Machine-learning estimates, not calculations

C_i migration in GeO2 (germanium oxide) (space group P42/mnm) (rutile, neutral) was studied in surrogate r²SCAN, where its migration barrier equals 1.79 eV.
Within ML-estimated r²SCAN, Cr_i migration in C (carbon) (space group Fd-3m) (diamond-cubic, +2 charge state) is found to have a migration barrier of 1.83 eV.